{"formula": "film of TiW(100) [Fd3̄m] [bcc (100)] on InAl₃N₄(010) [Cm] [wurtzite (11-20)]", "xc": "ML-r2SCAN+rVV10", "remark": "this method failed a lab check", "work of separation W_sep [J/m^2]": 3.19}
{"formula": "WO₃(001)/Re(0001) interface", "xc": "ML-r2SCAN+rVV10 with HSE06 band edges", "Schottky barrier height for electrons [eV]": 0.21}
{"formula": "SiO₂/crystalline Nb₃HfN₄ interface", "xc": "ML-DFT-r2SCAN", "remark": "a learned potential made the glass", "ideal work of separation with unrelaxed surfaces [J/m^2]": 0.54}
{"formula": "Ni2 Sb1 Tb2", "sg": "P4/mbm", "xc": "ML-r2SCAN+rVV10", "shear modulus μ [GPa]": 38.9}
{"formula": "a-SiO₂/(Ac,Gd)O_x/a-HfO₂ (Ac:Gd = 75:25 in the interlayer)", "xc": "ML-DFT-r2SCAN", "remark": "a learned potential made the glass; this method failed a lab check; the HfO2 is largely crystalline", "shift in threshold voltage [V]": -0.579}
{"formula": "amorphous hafnium scandium tin oxide (Hf₀.₅₅Sc₀.₂₃Sn₀.₂₂O₁.₈₈₅)", "xc": "ML-r2SCAN with HSE06's shift", "remark": "a learned potential made the glass; this method failed a lab check", "estimated band gap energy by the Tauc method [eV]": 4.67}
{"formula": "P-3m1 ZrSe2(0001) on Pna21 MgGeN2(100)", "xc": "ML-r2SCAN+rVV10", "remark": "this method failed a lab check", "work of separation W_sep [J/m^2]": 0.48}
{"formula": "Be1 Cs2 Mg1 P2", "sg": "Ibam", "xc": "ML-HSE06 with spin-orbit coupling", "estimated bandgap [eV]": 1.84}
{"formula": "CuC₅N₂H₅I", "sg": "P1̄", "xc": "ML-r2SCAN+rVV10", "compression modulus [GPa]": 16.9}
{"formula": "Ba1 Bi1 Cl1 O2(130)", "sg": "Cmcm", "xc": "ML-DFT-r2SCAN", "ionization energy [eV]": 4.98}
{"formula": "Ca3Co2N3", "sg": "I4/mmm", "case": "neutral N vacancy, N-rich", "xc": "ML-DFT-r2SCAN", "defect formation enthalpy ΔH_f [eV]": 2.38}
{"formula": "LiZrTe2", "sg": "P-3m1", "xc": "ML-DFT-r2SCAN", "shear modulus μ [GPa]": 28.5}
{"formula": "S1 Te3", "sg": "P4̄m2", "xc": "ML-DFT-HSE06", "estimated bandgap [eV]": 0.00}
{"formula": "Ag₂F(011̄1) [P3̄m1]/La₂O₂Te(103) [I4/mmm] interface", "xc": "ML-r2SCAN+rVV10 with HSE06 band edges", "remark": "this method failed a lab check", "Schottky barrier height for electrons [eV]": 2.11}
{"formula": "Fm-3m SrF2(111) on Fm-3m ScN(100)", "xc": "ML-r2SCAN+rVV10 with HSE06 band edges", "VBO (SrF₂ − ScN) [eV]": -5.87}
{"formula": "Ca2 I6 Zn1", "sg": "I4̄3m", "xc": "ML-DFT-r2SCAN", "estimated bandgap [eV]": 3.56}